Calculated results with some random noise added

approximate HSE06 gives the As_C substitutional defect in the first coordination shell of the N_C substitutional defect in cubic diamond (C) a transition level above valence band (+1/0) of 2.44 eV.
approximate HSE06 predicts that a F atom occupying an O site paired with a Mg_Hf substitution in polar orthorhombic HfO2 (remark: the host may rearrange around F_O–Mg_Hf(+1)) has a +1/-1 thermodynamic level below the CBM of 4.77 eV.
approximate HSE06 predicts that Al on In's site next to Mo on In's site in c-In2O3 has an energy released by the reaction Al_In(0) + Mo_In(+3) → Al_In–Mo_In(+3) of 0.32 eV.
approximate HSE06 predicts that substitutional indium on the silicon sublattice paired with a cobalt interstitial in silicon (remark: at or just beyond a band edge in HSE06) has an energy of the +1/0 transition below the conduction band bottom of 0.55 eV.
approximate r2SCAN predicts that substitutional Nb on the Zr sublattice diffusing with a Zr vacancy [-3] in monoclinic ZrO2 has a long-range migration barrier (along [0 0 1]) of 3.13 eV.
approximate HSE06 predicts that the 1NN complex of Hf on the Si sublattice with the Mg-on-Si substitution in β-Si3N4 has a -1/-2 level relative to the VBM of 1.6 eV.
approximate HSE06 predicts that N on O's site next to Zr on Sc's site in cubic Sc2O3 [Ia-3] has a position of the +2/+1 level above the VBM of 1.82 eV.
approximate HSE06 gives As occupying one Ge site and the F_i defect side by side in diamond-cubic Ge a complex binding energy with E_F at mid-gap of 0.53 eV.
approximate HSE06 predicts that the 1NN complex of a single Mg atom replacing Ga with C occupying one N site in wurtzite GaN [P63mc] has a transition level above valence band (-1/-2) of 3.17 eV.
approximate HSE06 gives one F atom in place of a host O atom next to Al at a site normally held by Mg in rock-salt MgO a transition level below conduction band (+2/0) of 0.99 eV.
approximate HSE06 gives the Cu_Zn-V_O complex in wurtzite ZnO a charge-neutral pair binding energy of 0.29 eV.
approximate HSE06 predicts that Se migration by the vacancy mechanism in InP [F-43m] (zinc-blende, on P's site, paired with a vacancy of P, charge 0) has a migration barrier (in all three dimensions) of 2.9 eV.
approximate HSE06 gives Be on Ga's site next to Zn on Ga's site in β-Ga2O3 (remark: the host may rearrange around Be_Ga–Zn_Ga(+2)) a binding energy for Be_Ga(+1) + Zn_Ga(+1) → Be_Ga–Zn_Ga(+2) of 0.38 eV.
approximate HSE06 predicts that a complex of a F atom occupying an O site and a Ta atom occupying a Hf site in HfZrO4 [Pc] (an ordered alloy) has an association energy for F_O(+1) + Ta_Hf(0) → F_O–Ta_Hf(+1) of 0.08 eV.
approximate HSE06 gives a complex of Ga at a site normally held by Al and N at a site normally held by O at nearest-neighbour separation in α-Al2O3 [R-3c] a charge-conserving binding energy for Ga_Al(0) + N_O(+3) → Ga_Al–N_O(+3) of -0.01 eV.
approximate HSE06 gives the first-neighbour pair formed by the Nb_Ti substitutional defect and Al at a site normally held by Ti in rutile TiO2 (remark: sensitive to the host's soft mode) a binding energy (positive if they attract) (Fermi level at the host's own trapped electron's level) of 0.2 eV.
approximate HSE06 predicts that the Mg_Si-Mg_Si pair in 4H-SiC (remark: Mg_Si–Mg_Si can rearrange into a lower defect) has a E(+1/0) − E_VBM of 0.17 eV.
approximate r2SCAN gives substitutional Cl on the O sublattice diffusing with a O vacancy in the +1 charge state in zircon, ZrSiO4 (remark: At the highest saddle the closed shell isn't the lowest electronic state) a hopping barrier for long-range diffusion (in all three dimensions) of 4.54 eV.
approximate HSE06 gives one N atom in place of a host O atom directly beside the Si_Ge substitutional defect in quartz-type GeO2 a complex binding energy for total charge +1 of -0.14 eV.
approximate HSE06 predicts that a complex of phosphorus on the silicon site and an antimony atom occupying a silicon site in zinc-blende SiGe (an ordered alloy) (remark: at or just beyond a band edge in HSE06) has a (+1/0) level measured from the valence band maximum of 1.48 eV.
approximate HSE06 gives the N_S-V_Mo pair in bulk 2H-MoS2 (remark: N_S–v_Mo(-1) can rearrange into a lower defect; N_S–v_Mo can rearrange into a lower defect) a location of ε(0/-1) above the valence band edge of 0.36 eV.
approximate HSE06 predicts that the S_O-H_i complex in α-quartz SiO2 has a binding energy when E_F lies at mid-gap of 0.19 eV.
approximate HSE06 gives a complex of Si in place of one Ga atom and Sn at a Ga site in InGaZnO4 [P2/m] (an ordered alloy) a charge-neutral pair binding energy of -0.16 eV.
approximate HSE06 predicts that Li at a site normally held by Be next to a single B atom replacing Be in wurtzite BeO has a binding energy with the Fermi level at the valence band's top of 0.4 eV.